Surrogate-model predictions

- garnet Y3Al5O12, interstitially diffusing S carrying total charge 0: ML-predicted r2SCAN migration barrier 0.95 eV
- Ga2O3, Ag_i^+2, β-phase: ML-predicted HSE06 hopping barrier for long-range diffusion 0.28 eV
- 4H-SiC, Sc on Si's site next to interstitial Ni: ML-estimated HSE06 binding energy with pair and constituents neutral 1.7 eV
- monoclinic HfO2 (P21/c), substitutional bromine on the oxygen sublattice next to tantalum at a hafnium site: ML-predicted HSE06 charge-conserving binding energy for Br_O(+1) + Ta_Hf(-1) → Br_O–Ta_Hf(0) 0.86 eV
- α-quartz SiO2 (P3221), complex of Al at a Si site and a Zn atom occupying a Si site: surrogate HSE06 (remark: shallow levels aren't counted) energy of the -2/-3 transition below the conduction band bottom 3.27 eV
- rutile SnO2, Cr atom at an interstitial site beside C replacing an O atom: surrogate HSE06 charge-conserving binding energy for C_O(+2) + Cr_i(0) → C_O–Cr_i(+2) 1.81 eV
- zinc-blende GaP, N interstitial, q = -3: ML-estimated HSE06 diffusion barrier 1.61 eV
- zircon, ZrSiO4, Ta atom at an interstitial site in charge state +3: surrogate HSE06 migration barrier 0.64 eV
- zinc-blende SiGe (F-43m), Zn occupying one Si site immediately neighbouring an empty Si lattice site, an ordered alloy: ML-HSE06 charge-neutral pair binding energy 0.83 eV
- beta-Si3N4, vacant silicon site beside a Sn_Si substitution: surrogate HSE06 (remark: shallow levels aren't counted) (-1/-2) level measured from the valence band maximum 1.76 eV
- diamond cubic Si (Fd-3m), Pd on Si's site next to interstitial N: surrogate HSE06 energy gain upon Pd_Si(-1) + N_i(0) → Pd_Si–N_i(-1) 1.5 eV
- BN (P63/mmc), migration of interstitial Cr, hexagonal, charge +2: ML-predicted r2SCAN diffusion barrier 0.35 eV
- Ge (Fd-3m), Ge-site Au with an adjacent Ge vacancy in charge state -1, diamond-cubic: ML-predicted r2SCAN migration barrier 1.02 eV
- wurtzite GaN, N at an interstitial site paired with Be at a site normally held by Ga at nearest-neighbour distance: ML-predicted HSE06 (remark: shallow levels aren't counted) depth of the +2/+1 level below the CBM 2.33 eV
- zinc-blende GaAs, Si substituting for Ga beside Se on the As site: ML-HSE06 binding energy (positive if they attract) (Se_As(+1) + Si_Ga(+1) + 2 e⁻ → Se_As–Si_Ga(0)) -0.1 eV
- crystalline InGaZnO4, with Ga and Zn ordered in rows, complex of Mg occupying one In site and Sn occupying one Ga site at nearest-neighbour separation: ML-estimated HSE06 equilibrium binding energy at the valence band's top -0.04 eV